Crystal & Space group & Case & Method & Remark & Result \\
\hline
Zn$_{2}$Ca$_{3}$Ba & P4mm & - & ML-DFT-r2SCAN & - & imaginary dielectric function ε$_{2}$ (interband only) at 1.25 eV 20.2 \\
Ba2GaNbO6 & Fm-3m & V on Nb's site & ML-r2SCAN with HSE06 band edges & further charges may be stable & trap depth E$_{c}$ − E$_{t}$ (0/+1) 3.84 eV \\
ScFeCu6 & Fm-3m & - & ML-DFT-r2SCAN & - & spin polarization of the density of states at the Fermi level -13 % \\
C$_{10}$H$_{8}$F$_{2}$Te$_{5}$ & Ima2 & - & ML-DFT-r2SCAN & - & band gap E$_{g}$ neglecting spin-orbit coupling (r2SCAN) 1.49 eV \\
Cu(111) on YSi(111) (CrB structure) & - & - & ML-r2SCAN+rVV10 & - & interfacial separation 1.93 angstrom \\
Sr2SiSe2S2 & P21/m & - & ML-r2SCAN+rVV10 and r2SCAN & - & total integrated IR intensity 2086 km/mol \\
Sr$_{4}$Ag$_{4}$Y$_{2}$Mg & Immm & - & ML-DFT-r2SCAN & - & imaginary dielectric function ε$_{2}$ (interband only) at 0.5 eV 80 \\
AlPt$_{2}$ScCa & I$\bar{4}$m2 & - & ML-DFT-r2SCAN & - & imaginary dielectric function ε$_{2}$ (interband only) at 5 eV 7.95 \\